Crystal  Symmetry  Method  Incompressibility [GPa]
Zn15Al15Ti2Ta2Sr4  #25  ML-r²SCAN  82
HgB4As4S  #82  ML-r²SCAN+rVV10  116
Sc8In12Pd5S2O3  I4/mmm  ML-r²SCAN  93
FeSmSb  #194  ML-LDA  97
Sn7Ni16Er6  #225  ML-r²SCAN  131
Ca6Y2O9  P-31m  ML-r²SCAN  113
Y7Cu3Te12  P1  ML-r²SCAN+rVV10  44
Nb3Zr3Tm2SiB3  #59  ML-GGA-PBEsol  130
CoVAlBaF12  #2  ML-r²SCAN+U  41
Zn2Pd3Zr2  #12  ML-r²SCAN  144
Li4ZnGa2  R-3m  ML-r²SCAN  40
SnCdAg2S4  #82  ML-r²SCAN+rVV10  60
SbAsSe3  #62  ML-r²SCAN+rVV10  29
CoB2  #140  ML-r²SCAN  290
In4Mg19Ba6  #1  ML-r²SCAN  28
Pd4Sn4Fe3Sr4  #139  ML-r²SCAN  61